ML-r²SCAN predicts that Zr7AgCa8 (Amm2) has a formation enthalpy of 0.09 eV/atom.
ML-r²SCAN predicts that Sc6(CN2)3N4 (R-3m) has a formation enthalpy of -1.39 eV/atom.
ML-r²SCAN gives Ba<sub>6</sub>GaCu<sub>2</sub>Rh<sub>3</sub> (P6<sub>3</sub>/mmc) a formation enthalpy of -0.28 eV/atom.
ML-r²SCAN gives Y2Zn2Sn3Pd4 (I41/amd) a formation enthalpy of -0.68 eV/atom.
ML-r²SCAN+rVV10 gives P<sub>3</sub>S<sub>6</sub>F<sub>3</sub> (P1) a formation enthalpy of -0.92 eV/atom.
ML-r²SCAN gives Pr(SeH)<sub>2</sub>Br (P2<sub>1</sub>/m) a formation enthalpy of -1.13 eV/atom.
ML-r²SCAN predicts that YCoRh<sub>2</sub>B (P4mm) has a formation enthalpy of -0.59 eV/atom.
ML-r²SCAN gives WPt2Ge3 (Pmc21) a formation enthalpy of -0.24 eV/atom.